1. C11H16LaNO4 (P21): ML-r²SCAN+rVV10 enthalpy of formation -0.5 eV atom⁻¹
2. SrCaSi (P1, #1): ML-LAK enthalpy of formation -0.4 eV atom⁻¹
3. Mg8Hg3ZnS12 (P1, #1): ML-DFT (r2SCAN) enthalpy of formation -1.2 eV atom⁻¹
4. Rb3VS4 (Pnma, #62): ML-DFT (r2SCAN) enthalpy of formation -1.4 eV atom⁻¹
5. Rb3Ca2PaSe6 (C2/m, #12): ML-r²SCAN+rVV10 enthalpy of formation -1.9 eV atom⁻¹
6. ordered Ba1.5Sr1.5RuO5 (I4/mcm, #140): ML-hybrid DFT (HSE06) enthalpy of formation -2.3 eV atom⁻¹
7. Ti2V8B4Mo4Pt (P2/m): ML-DFT (r2SCAN) enthalpy of formation -0.5 eV atom⁻¹
8. Ir5Cd2AlGe7 (Imm2, #44): ML-DFT (r2SCAN) enthalpy of formation -0.3 eV atom⁻¹